# Properties predicted by machine learning for possibly hypothetical materials (not simulated directly)

ML-r²SCAN run on C6H14N2O10 (P-1, triclinic) finished: predicted least direct gap = 4.12 eV